Rough figures, taken from calculations and perturbed at random

approximate hybrid DFT (HSE06) run on monoclinic HfO2 [P21/c, no. 14], interstitial H adjacent to the Hf vacancy (remark: the host may rearrange around v_Hf–H_i(0); the host may rearrange around v_Hf(-1)) finished: binding energy (positive if bound) for V_Hf^{-1} + H_i^{+1} → (V_Hf–H_i)^{0} = 2.22 eV